README: all listed values are machine-learned estimates of what the stated method would give and should not be cited as calculations or measurements. Some random noise has been added.

Property: segregation energy (minimum dopant energy over interface sites minus its energy within the semiconductor); system: H at an interstitial site at the interface of Si(110) with an overlayer of Re (remark: an idealized interface); ML-estimated r2SCAN value: -0.91 eV.
The short answer is that the ML-estimated r2SCAN relaxed work of separation (cost per unit area of detaching the film, with the impurity on the more favourable face) for Ce(111) on α-MoB-type MoB(110) with Al at a dose of 4.0e14 cm^-2 trapped beneath the film (remark: not checked against measurements) is 3.1 J/m2.
For the Ni(111)/spinel-type ZnAl2O4(001) boundary decorated with O at 10.8 atoms per nm² (remark: this method failed a lab check: a work of adhesion's change between two substrates), we find the ML-estimated r2SCAN+rVV10 work of separation after relaxation to be about 1.2 J/m2.
Within the ML-estimated r2SCAN+rVV10 approximation, the relaxed work of separation (impurity left on the energetically preferred surface) for Sn(100) bonded to V-ended cubic perovskite-type SrVO3(001) with a sheet density of 1.2e15 S atoms per cm² in between (remark: this method has passed no lab check, and failed one on pairs that react) takes the value 0.8 J/m2.
If ML-estimated r2SCAN is used for the interface between W(110) and HfO2(001) (baddeleyite structure) containing 4.4e14 N atoms per square centimetre (remark: not checked against measurements), the resulting relaxed separation work (lower of the values for leaving the impurity on the film or on the substrate) is 1.36 J/m².
Turning to Ta at an interstitial site bound to a monovacancy with two Al substituted in its first shell in Ge (Fd-3m) (remark: all defects neutral), the ML-estimated HSE06 stepwise interstitial binding energy amounts to 2.5 eV.
Question: For the nearest-neighbour configuration of the Li_Ca substitutional defect and Mo on the Ca sublattice in fluorite CaF2, what is the pair dissociation energy (energy needed to split the neutral pair into isolated neutral defects) in ML-estimated HSE06? Answer: 7.3 eV.
Question: For an extra Ti atom between lattice sites with F at an interstitial site as its nearest neighbour in silicon, what is the pair binding strength (energy by which the neutral pair lies below its separate neutral constituents) in ML-estimated HSE06? Answer: 1.05 eV.
